Estimated by a model fitted to DFT

{"formula": "diamond-cubic germanium", "case": "complex of substitutional carbon and the manganese interstitial", "xc": "surrogate DFT-HSE06", "binding energy of the complex for (C_Ge–Mnᵢ)× formed from C_Ge× + Mnᵢ× (positive means attraction) [eV]": 0.36}
{"formula": "4H-carborundum", "case": "interstitial molybdenum diffusion, 2+ charge state", "xc": "ML-predicted DFT-HSE06", "migration barrier [eV]": 3.26}
{"formula": "carbon", "sg": "Fd3̄m", "case": "complex of substitutional magnesium and the oxygen interstitial", "xc": "ML-predicted DFT-HSE06", "remark": "shallow levels aren't counted", "trap depth E_c − E_t (+1/0) [eV]": 4.09}
{"formula": "diamond cubic Si", "sg": "Fd-3m", "case": "Pd on Si's site next to interstitial Cr", "xc": "surrogate DFT-HSE06", "binding energy of the complex for neutral defects (positive means attraction) [eV]": 1.64}
{"formula": "α-Al2O3", "sg": "R-3c", "case": "F on O's site next to interstitial C", "xc": "estimated DFT-HSE06", "binding energy of the complex for neutral defects (positive means attraction) [eV]": 3.99}
{"formula": "baddeleyite (zirconium(IV) oxide)", "case": "complex of a beryllium dopant on a zirconium site and a tungsten dopant on a zirconium site", "xc": "ML-DFT-HSE06", "binding energy of the complex for neutral defects (positive means attraction) [eV]": 4.89}
{"formula": "LiTaO3", "sg": "R3c", "case": "Pt migration by the interstitial mechanism, rhombohedral, charge 0", "xc": "ML-predicted DFT-r2SCAN", "migration barrier [eV]": 0.99}
{"formula": "h-boron nitride", "sg": "P6₃/mmc", "case": "complex of a calcium dopant on a boron site and a copper dopant on a boron site", "xc": "ML-estimated DFT-HSE06", "binding energy of the complex for neutral defects (positive means attraction) [eV]": 2.03}
{"formula": "HfO2", "sg": "Pca21", "case": "N on O's site next to interstitial Co", "xc": "ML-estimated DFT-HSE06", "remark": "shallow levels aren't counted", "trap level E_t − E_v (-3/-4) [eV]": 6.01}
{"formula": "zinc blende gallium monophosphide", "sg": "F4̄3m", "case": "complex of a manganese dopant on a gallium site and the lithium interstitial", "xc": "ML-DFT-HSE06", "binding energy of the complex for neutral defects (positive means attraction) [eV]": 2.22}
{"formula": "zinc blende Si₀.₅Ge₀.₅", "case": "complex of a rhenium dopant on a silicon site and a tin dopant on a germanium site, chemically ordered alloy", "xc": "surrogate DFT-HSE06", "binding energy of the complex for (Re_Si–Sn_Ge)′ formed from Re_Si′ + Sn_Ge× (positive means attraction) [eV]": 0.14}
{"formula": "zinc-blende GaAs", "sg": "F-43m", "case": "Al on Ga's site next to Mg on Ga's site", "xc": "ML-predicted DFT-HSE06", "binding energy of the complex for (Al_Ga–Mg_Ga)′ formed from Al_Ga× + Mg_Ga′ (positive means attraction) [eV]": -0.01}